Estimated by a model fitted to DFT

P63/mcm Y5Si3(0001) on P4/mmm FeNi(101) / ML-predicted r²SCAN+rVV10 / work of separation per unit area: 3.1 J/m²
tetragonal NbTe4(110) covered by hexagonal Ti2InN(10-10) / ML-predicted r²SCAN+rVV10 / work of separation per unit area: 1 J/m²
pyrochlore La2Zr2O7(110) covered by cubic FeCo(110) / ML-predicted r²SCAN+rVV10 (remark: this method failed a lab check: work of separation) / work of separation per unit area: 0.9 J/m²
cubic ZnS(110) covered by monoclinic InTaO4(110) / ML-predicted r²SCAN+rVV10 / work of separation per unit area: 1.1 J/m²
Fd-3m LuIr2(111) on Fm-3m YH2(110) / ML-predicted r²SCAN+rVV10 / work of separation per unit area: 2.6 J/m²
tetragonal Cr5B3(112) covered by rhombohedral Bi(0001) / ML-predicted r²SCAN+rVV10 / work of separation per unit area: 2.1 J/m²
wurtz-stannite Cu2CdSiS4(010) covered by hexagonal AuSn(0001) / ML-predicted r²SCAN+rVV10 (remark: this method failed a lab check: work of separation) / work of separation per unit area: 0.7 J/m²
orthorhombic Ag3Sn(100) covered by bcc Li(100) / ML-predicted r²SCAN+rVV10 / work of separation per unit area: 1.6 J/m²
Fd-3m Si(110) on F-43m TaRuSb(110) / ML-predicted r²SCAN+rVV10 / work of separation per unit area: 2.8 J/m²
orthorhombic BaPbO3(001) covered by cuprite Cu2O(110) / ML-predicted r²SCAN+rVV10 / work of separation per unit area: 1.7 J/m²
monoclinic NiPS3(001) covered by fcc Pt(111) / ML-predicted r²SCAN+rVV10 (remark: this method failed a lab check: work of separation) / work of separation per unit area: 1.4 J/m²
cubic Nb3Pt(110) covered by L12 VRh3(110) / ML-predicted r²SCAN+rVV10 / work of separation per unit area: 5.8 J/m²
fcc Co(111) covered by orthorhombic Mo2C(111) / ML-predicted r²SCAN+rVV10 / work of separation per unit area: 3.8 J/m²
monoclinic BaBiO3(010) covered by rhombohedral CuGaO2(01-12) / ML-predicted r²SCAN+rVV10 / work of separation per unit area: 1.1 J/m²
tetragonal TaP(103) covered by hexagonal Zn(0001) / ML-predicted r²SCAN+rVV10 / work of separation per unit area: 1.4 J/m²
Fd-3m ZnAl2O4(100) on Cmc21 Cs2Se3(010) / ML-predicted r²SCAN+rVV10 / work of separation per unit area: 0.8 J/m²
hexagonal TiB2(0001) covered by orthorhombic CaTi2O4(001) / ML-predicted r²SCAN+rVV10 / work of separation per unit area: 3.1 J/m²
fcc Rh(100) covered by rhombohedral Sb(0001) / ML-predicted r²SCAN+rVV10 / work of separation per unit area: 2.7 J/m²
SiO2(110) [I-42d] covered by rhombohedral InSe(0001) / ML-predicted r²SCAN+rVV10 / work of separation per unit area: 0.6 J/m²
tetragonal CoGa3(111) covered by cubic RuAl(100) / ML-predicted r²SCAN+rVV10 / work of separation per unit area: 4.7 J/m²
cubic Co2MnGa(110) covered by orthorhombic Ir2Si(100) / ML-predicted r²SCAN+rVV10 / work of separation per unit area: 4.1 J/m²
cubic Sc2O3(110) covered by cubic CeO2(111) / ML-predicted r²SCAN+rVV10 / work of separation per unit area: 1.1 J/m²
tetragonal InGaSb2(100) [zincblende (110)] covered by trigonal Sm2O2S(01-11) / ML-predicted r²SCAN+rVV10 / work of separation per unit area: 0.4 J/m²
monoclinic ZrO2(110) covered by C40 NbGe2(10-11) / ML-predicted r²SCAN+rVV10 (remark: this method failed a lab check: work of separation) / work of separation per unit area: 1.2 J/m²